Estimated by a model fitted to DFT

We ran estimated DFT-HSE06 on Hf on Ga's site next to interstitial Li in zinc-blende GaAs [F-43m] and found that its pairing energy (neutral pair from neutral constituents, energy cost of separating the pair) is -0.01 eV.
We ran estimated DFT-HSE06 on Ca on In's site next to Sn on In's site in bixbyite In2O3 [Ia-3] and found that its pairing energy (Ca_In⁰ + Sn_In⁺¹ ⇌ (Ca_In–Sn_In)⁺¹, energy cost of separating the pair) is 0.22 eV.